## Ti$_{2}$Po (P4/nmm)
ML-r2SCAN results
formation energy: -0.29 eV per atom

## La0.5Y0.5Al0.5Sc0.5O3/CaSnO3 on PrScO3(001)
an ML model of a dielectric-dependent hybrid + spin-orbit coupling results
remark: this method failed a lab check
electron barrier from the first layer into the second: -2.47 eV

## BiAlGeO$_{5}$ (Pbam), (121) surface plane, from the bulk band edges
ML-HSE06 results
ionization potential: 7.48 eV

## lithium zirconate (Li$_{2}$ZrO$_{3}$) (Immm)
ML-r2SCAN+U results
predicted band gap: 4.02 eV

## Ca2V3O8 (C2/m), (010) surface, from the bulk band edges
ML-r2SCAN+U results
ionization potential: 4.88 eV

## LiNa$_{3}$Y$_{4}$S$_{8}$ (P-1)
ML-HSE06 results
predicted band gap: 3.10 eV

## amorphous aluminum oxynitride (AlO$_{1.369}$N$_{0.087}$)
ML-r2SCAN results
remark: a learned potential made the glass
formation energy: -2.97 eV/atom

## Ra$_{4}$Re$_{6}$O$_{19}$ (I23)
ML-r2SCAN results
resistivity at 300 K: 76 μΩ cm